Machine-learning estimates, not calculations

- cubic GdSb (100)/tetragonal Nb5Si3 (100) stack: ML-predicted r2SCAN+rVV10 work of interfacial separation 2.56 J m-2
- P63/mmc Cd(10-11) on R-3c ScBO3(10-14): ML-predicted r2SCAN+rVV10 (remark: this method failed a lab check: work of separation) work of interfacial separation 0.49 J m-2
- cubic TbNiSb (110)/cubic AlSb (110) stack: ML-predicted r2SCAN+rVV10 work of interfacial separation 1.75 J m-2
- P42/mnm IrO2(110) on P42/mnm RuIn3(001): ML-predicted r2SCAN+rVV10 (remark: this method failed a lab check: work of separation) work of interfacial separation 2.08 J m-2
- cubic PrB6 (111)/cubic ThRh3 (111) stack: ML-predicted r2SCAN+rVV10 work of interfacial separation 3.87 J m-2
- orthorhombic Y4C5 (010)/tetragonal HfH2 (112) stack: ML-predicted r2SCAN+rVV10 work of interfacial separation 3.09 J m-2
- cubic PrCd (100)/cubic TaN (100) stack: ML-predicted r2SCAN+rVV10 work of interfacial separation 1.97 J m-2
- P63/mmc Tl(0001) on R-3m UO2F2(0001): ML-predicted r2SCAN+rVV10 (remark: this method failed a lab check: work of separation) work of interfacial separation 0.45 J m-2
- cubic ThN (111)/hexagonal HfB2 (10-11) stack: ML-predicted r2SCAN+rVV10 work of interfacial separation 3.15 J m-2
- Ag (111)/LaInO3 (001) (orthorhombic perovskite structure): ML-predicted r2SCAN+rVV10 (remark: this method failed a lab check: a work of adhesion's change between two substrates) work of separation (WoS) 0.97 J m-2
- orthorhombic Ag2BaSnSe4 (010)/hexagonal CdSe (10-10) stack: ML-predicted r2SCAN+rVV10 work of interfacial separation 0.43 J m-2
- cubic Nb3Al2C (100)/tetragonal Pd4Se (001) stack: ML-predicted r2SCAN+rVV10 work of interfacial separation 4.7 J m-2